Predictions of a model fitted to DFT.

ML-r2SCAN+rVV10 with HSE06 band edges run on WSe2 (0001) (P6_3/mmc) covered by CsICl2 (01-12) (R-3m) finished: valence band offset (film relative to the substrate) = -1.63 eV
ML-r2SCAN+rVV10 with HSE06 band edges run on MgSe (100) (Fm-3m) covered by Sr3As4 (110) (Fdd2) finished: valence band offset (film relative to the substrate) = 1.08 eV
ML-r2SCAN+rVV10 with HSE06 band edges run on Cu2O (111) (Pn-3m) covered by SrF2 (111) (Fm-3m) finished: valence band offset (film relative to the substrate) = -4.73 eV
ML-r2SCAN+rVV10 with HSE06 band edges run on Pna21 MgSiN2(120) on Fm-3m CaF2(111) finished: valence band offset (film relative to the substrate) = 4.27 eV
ML-r2SCAN+rVV10 with HSE06 band edges run on P63mc BeO(10-10) on P42/mnm SnO2(100) finished: valence band offset (film relative to the substrate) = 0.26 eV
ML-r2SCAN+rVV10 with HSE06 band edges run on Ba4Ta2O9 (0001) (P6_3/m) covered by Zn2SnO4 (101) (Imma) [spinel (111)] finished: valence band offset (film relative to the substrate) = 0.56 eV
ML-r2SCAN+rVV10 with HSE06 band edges run on Pm-3m K3AuO(110) on Pnma ThS2(100) finished: valence band offset (film relative to the substrate) = 1.31 eV
ML-r2SCAN+rVV10 with HSE06 band edges run on CaGeN2 (100) (I-42d) covered by KF (100) (Fm-3m) finished: valence band offset (film relative to the substrate) = -3.90 eV
ML-r2SCAN+rVV10 with HSE06 band edges run on Dy2O3 (110) (Ia-3) covered by MgI2 (0001) (P-3m1) (remark: 4f levels left out) finished: valence band offset (film relative to the substrate) = -0.86 eV
ML-r2SCAN+rVV10 with HSE06 band edges run on R-3 CaSnF6(01-12) on P63/mmc WSe2(0001) finished: valence band offset (film relative to the substrate) = -6.15 eV
ML-r2SCAN+rVV10 with HSE06 band edges run on Si3Ge (112) (P-4m2) [diamond structure (110)] covered by Sb2Se3 (100) (Pnma) finished: valence band offset (film relative to the substrate) = -0.64 eV
ML-r2SCAN+rVV10 with HSE06 band edges run on InSb (110) (F-43m) covered by Si2N2O (100) (Cmc2_1) finished: valence band offset (film relative to the substrate) = -2.64 eV
ML-r2SCAN+rVV10 with HSE06 band edges run on BP (110) (F-43m) covered by CsPbBr3 (100) (Pm-3m) finished: valence band offset (film relative to the substrate) = 0.43 eV
ML-r2SCAN+rVV10 with HSE06 band edges run on InP (110) (F-43m) covered by Sb2Te3 (0001) (R-3m) finished: valence band offset (film relative to the substrate) = 0.42 eV
ML-r2SCAN+rVV10 with HSE06 band edges run on MgB9N (0001) (R-3m) covered by PbSe (110) (Fm-3m) finished: valence band offset (film relative to the substrate) = 0.38 eV
ML-r2SCAN+rVV10 with HSE06 band edges run on Cu3AsS4 (110) (Pmn2_1) covered by AlInN2 (100) (Pmc2_1) [wurtzite (11-20)] finished: valence band offset (film relative to the substrate) = -0.81 eV
ML-r2SCAN+rVV10 with HSE06 band edges run on CaSc2O4 (001) (Pnma) covered by Bi2Se3O10 (11-1) (C2/c) finished: valence band offset (film relative to the substrate) = -0.73 eV
ML-r2SCAN+rVV10 with HSE06 band edges run on HfS3 (001) (P2_1/m) covered by SrSiO3 (11-1) (C2/c) finished: valence band offset (film relative to the substrate) = -1.59 eV
ML-r2SCAN+rVV10 with HSE06 band edges run on Na2O (111) (Fm-3m) covered by BeSe (110) (F-43m) finished: valence band offset (film relative to the substrate) = -1.86 eV
ML-r2SCAN+rVV10 with HSE06 band edges run on FeAs2 (010) (Pnnm) covered by HfO2 (001) (Pbca) finished: valence band offset (film relative to the substrate) = -3.26 eV
ML-r2SCAN+rVV10 with HSE06 band edges run on SnO2 (100) (P4_2/mnm) covered by SrZrO3 (100) (Pm-3m) finished: valence band offset (film relative to the substrate) = 0.90 eV
ML-r2SCAN+rVV10 with HSE06 band edges run on F-43m LiAlGe(110) on P42/mnm TiO2(100) finished: valence band offset (film relative to the substrate) = 3.15 eV
ML-r2SCAN+rVV10 with HSE06 band edges run on LaN (100) (Fm-3m) covered by SrHCl (101) (P4/nmm) finished: valence band offset (film relative to the substrate) = -3.17 eV
ML-r2SCAN+rVV10 with HSE06 band edges run on PrOBr (001) (P4/nmm) covered by CdAs2O6 (10-10) (P-31m) (remark: 4f levels left out) finished: valence band offset (film relative to the substrate) = -2.57 eV
ML-r2SCAN+rVV10 with HSE06 band edges run on WSe2 (0001) (P6_3/mmc) covered by GaP (110) (F-43m) finished: valence band offset (film relative to the substrate) = -0.67 eV
ML-r2SCAN+rVV10 with HSE06 band edges run on ZnO (11-20) (P6_3mc) covered by CaSnO3 (0001) (R-3) finished: valence band offset (film relative to the substrate) = -1.06 eV
ML-r2SCAN+rVV10 with HSE06 band edges run on CaGa4O7 (20-1) (C2/c) covered by PdP2O6 (010) (Pmna) finished: valence band offset (film relative to the substrate) = -0.95 eV
ML-r2SCAN+rVV10 with HSE06 band edges run on Ta3N5 (110) (Cmcm) covered by RuP2 (010) (Pnnm) finished: valence band offset (film relative to the substrate) = 0.90 eV
ML-r2SCAN+rVV10 with HSE06 band edges run on KNdTe2 (10-14) (R-3m) covered by GaN (110) (F-43m) (remark: 4f levels left out) finished: valence band offset (film relative to the substrate) = -1.37 eV
ML-r2SCAN+rVV10 with HSE06 band edges run on Pnma CaSnO3(010) on P-4m2 InGaAs2(001) [zincblende (100)] finished: valence band offset (film relative to the substrate) = -2.67 eV
ML-r2SCAN+rVV10 with HSE06 band edges run on Pbca HfO2(011) on Pnma MgB4(100) finished: valence band offset (film relative to the substrate) = -4.70 eV
ML-r2SCAN+rVV10 with HSE06 band edges run on GaSe (0001) (P-6m2) covered by MgBr2 (0001) (P-3m1) finished: valence band offset (film relative to the substrate) = -2.50 eV